Approximate values from a learned model (not simulated directly):

ML-r2SCAN gives the Mo–Pt antisite pair in MoPt3 in #59 (charge: 0) a swap energy ΔE_swap for two nearby atoms of 1.27 eV.